Values estimated by a neural network for known or invented materials

At the ML-r2SCANh level, triclinic K3Ga2Te4 in No. 1 shows a formation energy of -0.93 eV per atom.
At the ML-DFT-r2SCAN level, monoclinic Zr2TiGe6 in No. 12 shows a resistivity at 300 K of 28.3 μΩ cm.
According to ML-DFT-r2SCAN, tetragonal CaFeRhP2 in No. 119 has a plasma frequency of 2.35 eV.
According to ML-r2SCAN+rVV10, amorphous B74Fe26 oxide (remark: a learned potential made the glass) has a Young's modulus of 44.4 GPa.
According to ML-r2SCAN+rVV10, the ZrC(100)/1L ZrNCl junction has a unrelaxed work of separation of 0.52 J/m².
According to ML-DFT-r2SCAN, Ag2PtF8 in C2/m has a formation energy of -1.38 eV per atom.
At the ML-r2SCAN+rVV10 level, ScBOxNy glass (Sc:B = 79:21, O:N = 60:40) (remark: a learned potential made the glass) shows a density of 3.55 g/cm³.
According to ML-DFT-r2SCAN, monoclinic Be6Hg2Te7Se in No. 12 has a mean lattice thermal conductivity with one isotope of each element at 300 K by the Boltzmann equation in r2SCAN of 2.78 W/(m K).
According to ML-r2SCAN+rVV10, orthorhombic Cu2HgGeS4 in No. 31 has a bulk modulus of 79 GPa.
According to ML-DFT-r2SCAN, a neutral missing O atom in rhombohedral CuCr3Ru4(BO3)8 in No. 148 (O-rich regime) has a formation energy of 4.73 eV.
At the ML-DFT-r2SCAN level, trigonal Ba3Ca20Fe2Pd10 in No. 143 shows a shear modulus of 12.3 GPa.
At the ML-r2SCAN with HSE06 band edges level, As vacancy in In2Te3As3P in R3 (remark: further charges may be stable) shows a transition level above valence band (0/-1) of 0.44 eV.
According to an ML model of a dielectric-dependent hybrid+SOC, PbZr0.5Sn0.5O3/BaSnO3 on SrTiO3(001) (remark: this method failed a lab check) has a hole barrier from the first layer into the second of 1.40 eV.
At the ML-DFT-r2SCAN level, orthorhombic CaLa2Os2Pt in No. 71 shows a formation energy of -0.39 eV per atom.
At the ML-r2SCAN with HSE06 band edges level, a film of Pd3Sn on InAlAs2(110) (remark: this method failed a lab check) shows an electron barrier of 0.58 eV.
According to ML-DFT-r2SCAN, ScRu on CdSe(10-10) has an interface energy of -0.80 J/m².
According to ML-DFT-r2SCAN, hexagonal SrCu(CO3)F2 in No. 176 (for T = 300 K) has an isotopically pure lattice thermal conductivity of 1.54 W/(m K).
At the ML-r2SCAN+U and HSE06 level, orthorhombic cobalt tellurite (CoTeO3) in No. 62 shows an electronic permittivity of 4.89.
According to ML-DFT-r2SCAN, the (0001) surface of Ca7MgTi8Te8O48 in P312 has a surface energy of 0.86 J/m².
At the ML-DFT-PBEsol level, rhombohedral Hf4Ta11ZnMo12 in No. 166 shows a predicted band gap of 0.00 eV.
According to ML-DFT-r2SCAN, BaCaCe2O6 in Pmc21 has a formation energy of -3.43 eV per atom.
At the ML-r2SCAN+rVV10 level, Cs2PbCl6(111) with a CdCl2(0001) overlayer (remark: this method failed a lab check) shows a work of separation of 0.22 J/m².
At the ML-DFT-HSE06 level, orthorhombic Sr2Al6O11 in No. 58 shows a formation energy of -3.18 eV per atom.
At the ML-DFT-r2SCAN level, tetragonal Si2Pd in No. 139 shows a plasma frequency of 6.22 eV.
At the ML-r2SCAN with hybrid band edges level, a-La0.7Ba0.3O1.35 deposited on 4H-SiC (remark: a learned potential made the glass; this method failed a lab check) shows an electron barrier of -0.20 eV.
According to ML-r2SCAN+rVV10, TaON(11-1) with a ZrTe(10-10) overlayer (remark: this method failed a lab check) has a work of separation of 0.44 J/m².
At the ML-DFT-HSE06 level, substitutional Cl on the O site in orthorhombic HfSnO4 in No. 65 (remark: further charges may be stable) shows a transition level above valence band (+1/0) of 4.04 eV.
At the ML-r2SCAN+rVV10 level, tetragonal Sn(SO4)F2 in No. 85 shows a predicted band gap of 4.22 eV.
According to ML-r2SCAN+rVV10, tetragonal K2Rb6NaSb3Se12 in No. 121 (remark: without LO-TO splitting) has a highest zone-center phonon frequency of 267 cm⁻¹.
At the ML-DFT-r2SCAN level, a neutral missing Al atom in hexagonal CrAlO2 in No. 194 (Al-rich regime) shows a formation energy of 2.10 eV.
At the ML-r2SCAN+rVV10 level, Ta0.61Y0.39O2.11 glass (remark: a learned potential made the glass) shows a formation energy of -3.37 eV/atom.
At the ML-DFT-r2SCAN level, orthorhombic Y3GaAlPt2 in No. 44 shows a plasma frequency of 3.18 eV.